All values below are estimates from a machine-learned model of what the named method would give, not calculations or measurements. Some random noise has been added.

The entry for the W(110)/NbB(010) interface with 0.25 ML of C (remark: not checked against measurements) records the ML-estimated DFT (r2SCAN) work of separation (relaxed, with the impurity staying on whichever surface gives the lower energy) as about 3.8 J m⁻².
For a film of In(101) on tetragonal zirconia-type ZrO2(101) with Zr at a dose of 2.6e14 cm^-2 at the interface (remark: not checked against measurements), the work of separation after relaxation at the ML-estimated DFT (r2SCAN) level of theory is 0.92 J m⁻².
For an interstitial Ru atom in the interfacial region of IrGa/Si(111) (remark: an idealized interface), the interfacial segregation energy at the ML-estimated DFT (r2SCAN) level of theory is -2.18 eV.
Within the ML-estimated hybrid DFT (HSE06) approximation, the association energy for neutral defects (> 0 is attractive) for a complex of a substitutional vanadium dopant and a substitutional ruthenium dopant in diamond-cubic Ge (Fd-3m) takes the value 2.1 eV.
Turning to a Pd substitutional on Ge complexed with a Nb substitutional on Ge in zinc-blende Si0.5Ge0.5 (long-range-ordered alloy), the ML-estimated hybrid DFT (HSE06) complex binding energy for neutral defects (energy released on pairing) amounts to about 1.4 eV.
For the N_i defect located at the Si(110)/RuO2 boundary (remark: an idealized interface), the interface segregation energy expected from ML-estimated DFT (r2SCAN) is about -2.41 eV.
